Provenance: each value below was estimated by a machine-learned model emulating the named method, and none was calculated or measured. Some random noise has been added.

Q: What is the estimated r2SCAN+rVV10 relaxed interfacial work of separation for the interface between rhodium (111) and lithium fluoride (001) containing Ti at a dose of 1.2e15 cm^-2 (remark: this method failed a lab check: a work of adhesion's change between two substrates)? A: about 1.0 J/m².
Applied to the niobium (110)/Ti-terminated Ti₂AlN (0001) junction incorporating S at an areal density of 5.2 nm^-2 (remark: not checked against measurements), estimated r²SCAN gives the work of adhesion (energy per area to part the interface into relaxed surfaces, leaving the impurity where the energy is lower) as 2.40 J/m².
[estimated r2SCAN+rVV10] The separation energy per unit area (after relaxation, impurity kept on the side that minimizes the energy) for Cu₃Au (111) on rutile-type titanium dioxide (110) with N at an areal density of 7.3 nm^-2 where the two meet (remark: this method failed a lab check: a work of adhesion's change between two substrates) is 0.6 J/m².
Within the estimated r²SCAN approximation, the relaxed separation energy per unit area for a layer of nickel (001) on a substrate of magnesium oxide (001) with C at an areal density of 10.1 nm^-2 sandwiched between them (remark: not checked against measurements) takes the value about 0.2 J/m².
Density functional theory with estimated r²SCAN puts the relaxed separation energy per unit area for the interface between rhenium (0001) and Hf-terminated strontium hafnate (010) containing Al at a coverage of 0.20 ML (remark: not checked against measurements) at 1.74 J/m².
The relaxed interfacial work of separation that estimated r²SCAN assigns to the tin (100)/dinickel boride (101) interface after the addition of 7.5e14 atoms/cm² of N (remark: not checked against measurements) is 0.8 J/m².
For reference, the estimated r2SCAN+rVV10 relaxed separation work for the tin (100)/molybdenum diboride (101̄4) stack with 12.8 atoms/nm² of H between the layers (remark: this method has passed no lab check, and failed one on pairs that react) is 0.6 J/m².
Applied to the yttrium (0001)/Ta-terminated ditantalum boride (001) junction incorporating C at a dose of 9.0e14 cm^-2 (remark: not checked against measurements), estimated r²SCAN gives the work of separation (relaxed separated slabs minus the joined interface, per unit area, with the impurity on its preferred side) as about 4.07 J/m².
Entry for an overlayer of aluminum (001) on β-gallia-type gallium oxide (010) with 13.1 N atoms per square nanometre at the buried interface (remark: not checked against measurements): estimated r²SCAN interfacial work of separation = 2.0 J/m².
For the gold (001)/aluminum fluoride (011̄2) junction incorporating 5.0 atoms/nm² of O (remark: not checked against measurements), the work of separation (relaxed separated slabs minus the joined interface, per unit area, with the impurity on its preferred side) expected from estimated r²SCAN is 0.7 J/m².
Method: estimated r2SCAN+rVV10; property: impurity-modified work of separation; structure: magnesium oxide (110) covered first with 9.4 B atoms per square nanometre and then with CuZn (110) (remark: this method failed a lab check: a work of adhesion's change between two substrates); value: 2.12 J/m².
Estimated r2SCAN+rVV10 relaxed separation energy per unit area for gold (001)/calcium molybdate (001) with 12.9 atoms of B per square nanometre between film and substrate (remark: this method failed a lab check: a work of adhesion's change between two substrates): 0.9 J/m².
